crystal	symmetry	system	method	WF [eV]
RhTiAl	P63/mmc	(10-12) surface	ML-r2SCAN+rVV10	4.34